# Neural-network predictions (not simulated directly)

| crystal | method | remark | result |
|---|---|---|---|
| amorphous Sb19Ge10Ga8Te63 | ML-HSE06 | a learned potential made the glass | estimated E_g (without band tails) 1.3 eV |
| GaGeSiS glass (atomic ratio Ga:Ge:Si:S = 57:22:9:12) | ML-r2SCAN+D3 | a learned potential made the glass | estimated E_g (without band tails) 1.6 eV |
| Si–Sr–Ti–O glass (22.1 at.% Si, 14.1 at.% Sr, 1.9 at.% Ti and 62 at.% O) | ML-HSE06 | a learned potential made the glass | estimated band gap including tail states 4.8 eV |
| GeSiTe glass (atomic ratio Ge:Si:Te = 7:17:76) | ML-HSE06 | a learned potential made the glass | estimated E_g (without band tails) 1.5 eV |
| amorphous Al13As8S79 | ML-HSE06 | a learned potential made the glass | estimated E_g (without band tails) 2.7 eV |
| GeSbS glass (atomic ratio Ge:Sb:S = 11:12:77) | ML-r2SCAN+D3 | a learned potential made the glass | estimated E_g (without band tails) 2.0 eV |
| amorphous Sb7Si20Te46Se27 | ML-HSE06 | a learned potential made the glass | estimated E_g (without band tails) 1.8 eV |
| Sr–Ga–Y–O–N glass (19.7 at.% Sr, 17.3 at.% Ga, 9.8 at.% Y, 38.8 at.% O and 14.4 at.% N) | ML-r²SCAN | a learned potential made the glass | estimated band gap including tail states 2.4 eV |